Machine-learning estimates, not calculations

Fm$\bar{3}$m TiC(100) grown on Ibam SiS$_2$(110)
functional: surrogate r2SCAN+rVV10
remark: this method failed a lab check: work of separation
work per unit area to separate the interface into two free surfaces: 0.3 J m-2

Im$\bar{3}$m V(100) grown on P6$_3$/mmc Ta$_2$GaC(0001)
functional: surrogate r2SCAN+rVV10
work per unit area to separate the interface into two free surfaces: 4.6 J m-2

P6$_3$mc BeO(10$\bar{1}$0) grown on I4/mmm PbF$_4$(001)
functional: surrogate r2SCAN+rVV10
work per unit area to separate the interface into two free surfaces: 0.8 J m-2

P4/mmm PdHg(110) on Fm-3m Cu(100)
functional: surrogate r2SCAN+rVV10
work per unit area to separate the interface into two free surfaces: 2.5 J m-2